1. Y2AuIn (Fm-3m): ML-r2SCAN meta-GGA total solar absorptance of an opaque surface 46.3 %
2. orthorhombic Hf₂GaAl (#51): ML-r2SCAN meta-GGA total solar absorptance of an opaque surface 42.7 %
3. tetragonal W₂GaGe₃ (#99): ML-r2SCAN meta-GGA total solar absorptance of an opaque surface 52.4 %
4. orthorhombic La₃ScAl₂ (#26): ML-r2SCAN meta-GGA total solar absorptance of an opaque surface 37.8 %
5. trigonal NbMoBe₄ (#164): ML-r2SCAN meta-GGA total solar absorptance of an opaque surface 40.3 %
6. Sr5Mg3Al12Si9Bi3 (C2/m): ML-r2SCAN meta-GGA total solar absorptance of an opaque surface 46.2 %
7. monoclinic Ta₂InAsS₈ (#10): ML-r²SCAN+rVV10 total solar absorptance of an opaque surface 66.0 %
8. In8Ge (Fmmm): ML-r2SCAN meta-GGA total solar absorptance of an opaque surface 11.8 %
9. tetragonal CaAgAl₅ (#123): ML-r2SCAN meta-GGA total solar absorptance of an opaque surface 32.2 %
10. orthorhombic Sr₃Ni₂Ge₇ (#65): ML-r2SCAN meta-GGA total solar absorptance of an opaque surface 37.5 %
11. CaMgScBeSb2 (F-43m): ML-r2SCAN meta-GGA total solar absorptance of an opaque surface 59.4 %
12. orthorhombic Sr₆CuIn₅ (#65): ML-r2SCAN meta-GGA total solar absorptance of an opaque surface 34.7 %
13. tetragonal Sr₁₄VNi₂₃P₂₄ (#127): ML-r2SCAN meta-GGA total solar absorptance of an opaque surface 48.7 %
14. tetragonal ScLi₂InN (#123): ML-r2SCAN meta-GGA total solar absorptance of an opaque surface 52.2 %
15. orthorhombic Ru₇Pt₅ (#65): ML-r2SCAN meta-GGA total solar absorptance of an opaque surface 19.4 %
16. cubic NbCo₄Cu (#216): ML-r2SCAN meta-GGA total solar absorptance of an opaque surface 36.9 %
17. monoclinic Pt₄AlSb (#12): ML-r2SCAN meta-GGA total solar absorptance of an opaque surface 36.9 %
18. orthorhombic Ag₂HgGeTe₂O₂ (#42): ML-r²SCAN+rVV10 total solar absorptance of an opaque surface 72.2 %
19. cubic PdCa₂Al₂ (#216): ML-r2SCAN meta-GGA total solar absorptance of an opaque surface 38.0 %
20. monoclinic Zn₂ReSbPd₁₂F₄ (#6): ML-r2SCAN meta-GGA total solar absorptance of an opaque surface 45.0 %
21. hexagonal Zr₅Cu₄ (#193): ML-r2SCAN meta-GGA total solar absorptance of an opaque surface 38.3 %
22. tetragonal TiMn₃Rh₄ (#123): ML-r2SCAN meta-GGA total solar absorptance of an opaque surface 42.0 %
23. ZnGa2 (P-3m1): ML-r2SCAN meta-GGA total solar absorptance of an opaque surface 10.5 %
24. triclinic Ni₁₂Bi₂PN₁₁ (#2): ML-r2SCAN meta-GGA total solar absorptance of an opaque surface 50.3 %